However they are worded, all statements below give machine-learned estimates of the named method's results, not calculations or measurements. Some random noise has been added.

The entry for a layer of Pd(111) on a substrate of TiN(110) with 4.5 atoms of Cl per square nanometre sandwiched between them (remark: this method has passed no lab check, and failed one on pairs that react) records the surrogate r2SCAN+rVV10 relaxed work of separation (impurity left on the energetically preferred surface) as about 0.7 J/m^2.
According to surrogate DFT (r2SCAN), the interfacial work of separation for CuPd(110) in contact with ZnGa2O4(001) across an interface containing Al at an areal density of 5.8 nm^-2 (remark: not checked against measurements) equals about 1.9 J/m^2.
For a layer of Rh(111) on a substrate of CaCO3(10-14) with H at a coverage of 2/3 ML sandwiched between them (remark: not checked against measurements), the surrogate DFT (r2SCAN) work of separation is 0.15 J/m^2.
In this work, the relaxed film-substrate work of separation for the CuAu(101)/Ru-terminated RuSi(111) junction incorporating S at an areal density of 3.9 nm^-2 (remark: this method has passed no lab check, and failed one on pairs that react) at the surrogate r2SCAN+rVV10 level is 1.5 J/m^2.
For the relaxed work of separation of an overlayer of TiN(001) on rock salt-type TaN(110) with H at a dose of 9.2e14 cm^-2 at the buried interface (remark: this method has passed no lab check, and failed one on pairs that react), surrogate r2SCAN+rVV10 yields about 0.87 J/m^2.
Surrogate r2SCAN+rVV10 puts the interfacial work of separation (both surfaces relaxed, impurity retained by the one that binds it more strongly) for RuAl(110) bonded to WC-terminated W2C(110) with 8.8 atoms of Mg per square nanometre in between (remark: this method has passed no lab check, and failed one on pairs that react) at 2.85 J/m^2.
The table lists the surrogate r2SCAN+rVV10 relaxed work of separation (impurity left on the energetically preferred surface) for Rh(001) on O-terminated PdCoO2(0001) with 0.82 ML of S between them (remark: this method has passed no lab check, and failed one on pairs that react) as 0.6 J/m^2.
Density functional theory with surrogate r2SCAN+rVV10 puts the work of separation for Ta(110)/tetragonal zirconia-type HfO2(101) with B at 0.44 monolayer coverage between film and substrate (remark: this method failed a lab check: a work of adhesion's change between two substrates) at 2.71 J/m^2.
[surrogate r2SCAN+rVV10] The work of separation after relaxation for MgF2(110) covered first with C at an areal density of 6.1 nm^-2 and then with In(101) (remark: this method failed a lab check: a work of adhesion's change between two substrates) is 0.6 J/m^2.
Note that the surrogate DFT (r2SCAN) relaxed work of adhesion for an interface holding F at 2/3 monolayer coverage between Au(111) and KCl(001) (remark: not checked against measurements) is 0.38 J/m^2.
In this work, the relaxed separation work (lower of the values for leaving the impurity on the film or on the substrate) for Pb(001) on Si-terminated Mo3Si(110) with 0.56 ML of F where the two meet (remark: not checked against measurements) at the surrogate DFT (r2SCAN) level is about 0.65 J/m^2.
In surrogate DFT (r2SCAN), the work of separation (relaxed, with the impurity staying on whichever surface gives the lower energy) associated with CuAu(101) bonded to Cu2O(111) with an amount of Cl equivalent to 3/4 ML in between (remark: not checked against measurements) is 1.13 J/m^2.
When an overlayer of Ir(111) on CaWO4(001) with 1.3e15 atoms/cm² of N at the buried interface (remark: this method failed a lab check: a work of adhesion's change between two substrates) is treated with surrogate r2SCAN+rVV10, the work of adhesion (energy per area to part the interface into relaxed surfaces, leaving the impurity where the energy is lower) is 0.5 J/m^2.
The surrogate r2SCAN+rVV10 value of the relaxed separation work (lower of the values for leaving the impurity on the film or on the substrate) for Sb(0001) on GaN(11-20) with 7.9 atoms of S per square nanometre between them (remark: this method failed its lab check) is 0.40 J/m^2.
When the Cu(111)/MoO2(010) boundary decorated with 0.67 ML of Si (remark: this method has passed no lab check, and failed one on pairs that react) is treated with surrogate r2SCAN+rVV10, the impurity-modified work of separation is about 1.66 J/m^2.
If you need the relaxed separation work for an interface holding H at an areal density of 6.7 nm^-2 between Cu(001) and YOF(0001) (remark: not checked against measurements), surrogate DFT (r2SCAN) gives about 0.0 J/m^2.
